Note: every value here is a machine-learned estimate of the named method's result; none was calculated or measured. Some random noise has been added.

Method: ML-HSE06; property: pair binding energy (neutral charge states, negative if unbound); structure: a defect pair in α-Al2O3 with the C-on-Al substitution next to Pt at an interstitial site; value: 4.5 eV.
The ML-HSE06 number for the defect-pair binding energy (all species neutral, positive for attraction) of Ge substituting for W next to B at an interstitial site in bulk 2H-WS2 is 3.51 eV.
Modelling Hf at an interstitial site next to S substituting for N in wurtzite GaN with ML-HSE06, one finds that the binding energy (cost of moving the two defects far apart, all species neutral) is -0.16 eV.
The best-site segregation energy obtained with ML-r2SCAN for Sn substituting for Si located at the Si(001)/ZrAg (relaxed from COD 1509569) boundary (remark: an idealized interface) is -0.71 eV.
Within the ML-r2SCAN+rVV10 approximation, the relaxed separation energy per unit area for Ti(0001) on NbO(110) (niobium monoxide structure) with 4.0 atoms/nm² of Cl where the two meet (remark: this method has passed no lab check, and failed one on pairs that react) takes the value 2.7 J/m².
ML-r2SCAN+rVV10 | an overlayer of Pt(111) on LaInO3(001) (orthorhombic perovskite structure) with 0.64 ML of S at the buried interface (remark: this method failed a lab check: a work of adhesion's change between two substrates) | interfacial work of separation (both surfaces relaxed, impurity retained by the one that binds it more strongly) | 0.73 J/m²
